Estimates, from a fitted model

# ML-estimated thermal conductivity [W m⁻¹ K⁻¹]; ML-estimated characteristic Debye temperature [K]; ML-estimated formation enthalpy [eV/atom]; ML-estimated bulk modulus [GPa]
TiNa2O3: 2.85, 470, -2.68, 65
Ca2.958Co0.0029Ni0.0001Fe0.099Al1.94Si3O12: 7.2, 820, -3.40, 170
Au2O9Ru4: 6.4, 340, -0.85, 190
Sc0.96Yb0.04BO3 [R-3c]: 18.7, 690, -3.36, 160
ZnSnP0.4As1.6: 2.65, 290, -0.26, 64
HgK2Te2: 0.66, 130, -0.82, 17
Tl3PS3: 0.451, 120, -0.39, 21
MgSr2P2: 2.09, 320, -1.18, 47
YSr2SbO6: 3.14, 480, -3.03, 140
KLi5Se3: 3.56, 330, -1.43, 30
Eu3Sb2S8: 1.16, 230, -1.37, 51
PbRb4Cl6: 0.473, 150, -1.92, 14
KLu(CrO4)2: 3.10, 290, -2.30, 49
CuCo0.3Si1.7S4: 1.96, 330, -0.70, 48
Hg4Mg2Ca: 31.8, 180, -0.34, 47
Li4SnP10: 3.70, 400, -0.40, 37
Al2Li2K3H11: 3.56, 500, -0.32, 29
MoTe0.84Se1.16 [P6_3/mmc]: 17.1, 230, -0.58, 45
Ag3VSe4: 0.75, 150, -0.34, 24
Mg2Sn0.1Si0.9: 4.84, 540, -0.22, 53
YbHo3S6: 1.63, 270, -2.33, 80
Rb3Lu3H4W6O26: 1.50, 260, -2.42, 48
RbGdS2O8 [C2/c]: 2.47, 340, -2.36, 53
CuCr0.77Ge1.23S4: 1.34, 310, -0.57, 56
P2WO8: 4.74, 400, -2.30, 46
Ba4SrSnSb2O4: 0.91, 220, -2.18, 43
AuYLi2F8: 1.64, 310, -2.91, 57
CrSiSn3: 5.5, 260, -0.04, 76
MgLaSeS: 12.5, 290, -2.01, 68
CoErSb: 2.31, 270, -0.73, 100
Rb2SiSe3: 0.75, 150, -1.17, 16
Cu0.646Li0.034Ag0.3InTe2: 1.49, 180, -0.33, 40